# Output of a DFT surrogate for possibly hypothetical materials (not calculations)

- Sr2Cu2CoAlO7 [#46], Sr–Cu exchange defect, charge: 0: ML-r2SCAN+U site-exchange energy for two neighboring atoms 2.34 eV
- BaMn(CO3)2 (barium manganese carbonate) [#148]: ML-r2SCAN+U and HSE06 ε(0) 11.1
- ZnCoCu4Ni3F18 [#14]: ML-r2SCAN+U (remark: without LO-TO splitting) highest phonon wavenumber at q = 0 (without LO–TO splitting) 550 cm⁻¹
- ZnSe/In0.1875Al0.6875Ga0.125As heterostructure, strained to InP (001): ML-HSE06+SOC (remark: this method failed a lab check) electron barrier from ZnSe into In0.1875Al0.6875Ga0.125As 0.28 eV